{"formula": "Na2SnS3", "sg": "C2/c", "xc": "ML-r2SCAN", "high-frequency relative permittivity": 5.25}
{"formula": "orthorhombic AlDyO3", "xc": "ML-r2SCAN", "E_f [eV/atom]": -3.68}